Calculated results with some random noise added

cubic Sc2O3 (Ia-3, no. 206), Al–vacancy defect pair (Al_Sc–V_Sc) / approximate HSE06 / Eb (neutral pair from neutral constituents, positive means attraction): 0.63 eV
anatase TiO2 (I41/amd), Y on Ti's site next to Y on Ti's site / approximate HSE06 / Eb (Y_Ti^{-} + Y_Ti^{-} ⇌ (Y_Ti–Y_Ti)^{2-}, positive means attraction): -0.2 eV
HfSiO4 (I41/amd), Si on Hf's site next to Si on Hf's site / approximate HSE06 (remark: Si_Hf–Si_Hf(+4) may not be converged; the host may rearrange around Si_Hf(+2)) / Eb (p-type limit, EF = Ev, positive means attraction): 1.3 eV
α-Al2O3 (R-3c, no. 167), Ca–N defect pair (Ca_Al–N_O) / approximate HSE06 (remark: the host may rearrange around Ca_Al–N_O(+2)) / Eb (Ca_Al^{0} + N_O^{2+} ⇌ (Ca_Al–N_O)^{2+}, positive means attraction): 3.42 eV
Al1 N1, O–N defect pair (O_N–N_i) / approximate HSE06 (remark: O_N–N_i(+3) is lower with its parts further apart; the host may rearrange around O_N–N_i(+3)) / Eb (O_N^{+} + N_i^{2+} ⇌ (O_N–N_i)^{3+}, positive means attraction): -1.29 eV
diamond cubic Si (Fd-3m), B on Si's site next to Sn on Si's site / approximate HSE06 / Eb (p-type limit, EF = Ev, positive means attraction): 0.38 eV
cubic Y2O3 (Ia-3, no. 206), Hf–O defect pair (Hf_Y–O_i) / approximate HSE06 / Eb (neutral pair from neutral constituents, positive means attraction): 3.55 eV
monoclinic ZrO2, F–Ge defect pair (F_O–Ge_Zr) / approximate HSE06 / Eb (F_O^{+} + Ge_Zr^{2-} ⇌ (F_O–Ge_Zr)^{-}, positive means attraction): 1.08 eV
alpha-quartz SiO2 (P3221), Hf on Si's site next to Sn on Si's site / approximate HSE06 / Eb (p-type limit, EF = Ev, positive means attraction): 0.44 eV
HfZrO4 (Pc), Sr on Hf's site next to a vacancy of O, an ordered alloy / approximate HSE06 / Eb (Sr_Hf^{2-} + V_O^{2+} ⇌ (Sr_Hf–V_O)^{0}, positive means attraction): 1.76 eV
wurtzite GaN (P63mc), B on Ga's site next to Ge on Ga's site / approximate HSE06 / Eb (EF = Ev + Eg/2, positive means attraction): -0.2 eV
m-HfO2, Ba–W defect pair (Ba_Hf–W_Hf) / approximate HSE06 (remark: some electrons of Ba_Hf–W_Hf(-3) may be the host's own) / Eb (Ba_Hf^{2-} + W_Hf^{-} ⇌ (Ba_Hf–W_Hf)^{3-}, positive means attraction): -0.18 eV
beta-Si3N4, Ti–vacancy defect pair (Ti_Si–V_N) / approximate HSE06 / Eb (neutral pair from neutral constituents, positive means attraction): 2.13 eV
h-BN (P63/mmc, no. 194), O–vacancy defect pair (O_N–V_B) / approximate HSE06 (remark: v_B(-3) may not be converged; v_B can rearrange into a lower defect) / Eb (O_N^{+} + V_B^{3-} ⇌ (O_N–V_B)^{2-}, positive means attraction): 5.99 eV
zinc-blende InP (F-43m), interstitial H next to interstitial H / approximate HSE06 / Eb (H_i^{+} + H_i^{+} ⇌ (H_i–H_i)^{2+}, positive means attraction): -0.43 eV
beta-Ga2O3 (C2/m), In on Ga's site next to Mg on Ga's site / approximate HSE06 / Eb (In_Ga^{0} + Mg_Ga^{-} ⇌ (In_Ga–Mg_Ga)^{-}, positive means attraction): -0.05 eV